In6IrRh5 in #10 was studied in ML-DFT (r2SCAN), where its K0 equals 177 GPa.